Approximate values from a learned model for real and hypothetical materials:

Crystal; Symmetry; Case; Functional; Remark; Result
Ag3In on AlN(0001); -; -; ML-r²SCAN with HSE06 band edges; this method failed a lab check; Schottky barrier Φn 2.10 eV
junction between AlxGa1−xSb (x = 0.25) and InP, coherently strained to (001)-oriented InAs; -; -; ML-HSE06 + spin-orbit coupling; this method failed a lab check; valence-band edge of Al0.25Ga0.75Sb above that of InP 0.77 eV
HgZnS2; P2221; -; ML-DFT-r2SCAN; -; bulk modulus K 67 GPa
Sb; C2/m; Bi in dilute solid solution; ML-r²SCAN+rVV10; -; impurity solution energy relative to its pure element 0.14 eV